BaMg2P2 [No. 164] | ML-r²SCAN | static dielectric constant: 14